ML-r2SCAN gives the (101) surface of RbNa2AuO2 (Pnnm) an ionisation energy of 2.5 eV.
ML-r2SCAN gives the (115) surface of LiAc2NaO4 (P4/mmm) an ionisation energy of 4.0 eV.
ML-r²SCAN+rVV10 predicts that the (11$\bar{2}$0) surface of AlPSeZn (R3m) has an ionisation energy of 6.0 eV.
ML-r2SCAN predicts that the (10$\bar{1}$) surface of Cu$_{16}$Ge$_{8}$Hg$_{7}$PbS$_{32}$ (Cm) has an ionisation energy of 5.2 eV.
ML-r2SCAN predicts that the (310) surface of As$_{3}$CdGeSc (C222$_{1}$) has an ionisation energy of 5.0 eV.
ML-r²SCAN+rVV10 gives the (001) surface of Tl$_{2}$HgCl$_{4}$ (thallium mercury chloride) (I4/mmm) an ionisation energy of 6.1 eV.
ML-r²SCAN+rVV10 gives the (0001) surface of RbNaCu$_{6}$S$_{4}$ (rubidium sodium copper sulfide) (R$\bar{3}$m) an ionisation energy of 3.1 eV.
ML-r2SCAN predicts that the (100) surface of AlAsSeZn (Cmm2) has an ionisation energy of 5.7 eV.